formula; symmetry; method; remark; estimated energy band gap [eV]
O6SeSr2Zn; P6_3/mmc; ML-HSE06; -; 2.77
GeHgS; P3m1; ML-HSE06; -; 0.96
RhSe3Y4; I-43m; ML-HSE06; -; 0.00
Pd2Si2Zr; P4/nmm; ML-HSE06; -; 0.00
As2LaPuSe7Tl2; P-1; ML-HSE06; -; 1.86
BiN6Rb; R-3; ML-HSE06; -; 2.77
Ga2OP3Pb2; C2; ML-HSE06; -; 0.00
BaAcBS4; P21/m; an ML model of an optimally tuned hybrid with spin-orbit coupling; -; 3.78
CoCa2O4; P21; ML-HSE06; -; 2.63
sodium metaniobate (NaNbO3); R-3; ML-HSE06; -; 5.75
ZnCl2; Pna21; ML-HSE06; -; 5.55
As3Ca5La2Th5; Pmm2; ML-HSE06; -; 0.00
Nb4S8Zn; P-4m2; ML-HSE06; -; 0.00
Ag3Cu6LaO12Sb2; C2/c; ML-HSE06; -; 1.86
CaSnTe2; Cmcm; ML-HSE06; -; 0.43
C3H5N3S; P2_1/c; ML-HSE06; -; 4.46
Dy2O8PbTc2; P-1; ML-HSE06; 4f levels left out; 2.05
ordered Sn0.2Si0.8Al; P1; ML-HSE06; -; 0.00
Ag14As7Bi2Pd8Sn4; P-4m2; ML-HSE06; -; 0.00
C24H23BrO3; P1; ML-HSE06; -; 3.94
BiNa3Sc2Te6; C2/m; ML-HSE06; -; 2.06
Pt3Si2W; R-3; ML-HSE06; -; 0.00
O12PbU4; C2/m; ML-HSE06; -; 3.13
La3Ni4O12; R-3c; ML-HSE06; -; 0.00
Ac4Mn3NiO12; C2/m; ML-HSE06; -; 0.04
SrAgAs; P-6m2; ML-HSE06; -; 0.15
Ba8LaPS7; C2/m; ML-HSE06; -; 0.00
BaMgO2; R-3m; ML-HSE06; -; 3.36
N2S6Zr; Fdd2; ML-HSE06; -; 2.74
SrLaNdNi2ThO8; P4bm; ML-HSE06; 4f levels left out; 3.60
AgBiBr6Li2; R3; ML-HSE06; -; 3.62
CoHMnO4; Pmn2_1; ML-G0W0 with spin-orbit coupling; -; 1.58